{"compound": "Zr5O2N", "space_group": "C2/c", "system": "neutral missing O atom, O-rich conditions", "method": "ML-r2SCAN", "formation energy [eV]": 5.70}